Estimates for ideal, clean interfaces

{"formula": "orthorhombic Nb3B4 (001) on top of cubic ScPd3 (110)", "xc": "ML-estimated r2SCAN+rVV10", "ideal work of separation (W_sep) [J m-2]": 4}
{"formula": "I4/mmm Pa(101) on I41md NbAs(001)", "xc": "ML-estimated r2SCAN+rVV10", "ideal work of separation (W_sep) [J m-2]": 4.6}